a-Al23.2P12O64.8 was studied in ML-r2SCAN+rVV10 (remark: a learned potential made the glass), where its mass density ρm equals 2.77 g/cm³.